Surrogate-model predictions

{"compound": "GaN (gallium nitride)", "system": "carbon–chlorine defect pair (C_N–Cl_i)", "method": "surrogate HSE06 hybrid DFT", "remark": "shallow levels aren't counted", "transition level ε(2+/+) measured from the VBM [eV]": 0.1}
{"compound": "MgO (magnesium oxide)", "system": "scandium–zinc defect pair (Sc_Mg–Zn_Mg)", "method": "estimated HSE06 hybrid DFT", "remark": "shallow levels aren't counted", "transition level ε(0/−) measured from the VBM [eV]": 6.3}